Estimates for ideal, clean interfaces

ML-r2SCAN+rVV10 predicts that R3m ZrCl2(0001) on P4/nmm LaSF(001) has an ideal work of separation of 0.23 J m-2. ML-r2SCAN+rVV10 predicts that I4/mcm Co2B(110) on C2/c SrSiO3(10-1) (remark: this method failed a lab check: work of separation) has an ideal work of separation of 0.96 J m-2. ML-r2SCAN+rVV10 predicts that Sr3SnO(100) (Pm-3m) on top of IrGe(001) (Pnma) has an ideal work of separation of 2.02 J m-2. ML-r2SCAN+rVV10 gives K2PtCl6(100) (Fm-3m) on top of LiO(10-12) (P6_3/mmc) an ideal work of separation of 0.76 J m-2.